Within ML-r2SCAN+rVV10, I-42d CuPN2(101) on P42/mnm RuIn3(101) (remark: this method failed a lab check) is found to have an interface separation energy of 2.41 J m⁻².